Approximate values from a learned model (not calculations).

| Crystal | Symmetry | Theory | Average electron effective mass [m_0] |
|---|---|---|---|
| C14H12N2O4Mo | P21 | ML-r²SCAN+rVV10 | 8.8 |
| Y2HfS5 | Pnma | ML-r2SCAN meta-GGA | 0.75 |